rhombohedral Co₂Sb₃As₃ (R3̄)
functional: ML-r²SCAN+rVV10
isotope-pure κ_ph at T = 300 K, averaged over directions (BTE, r2SCAN): 11.9 W m⁻¹ K⁻¹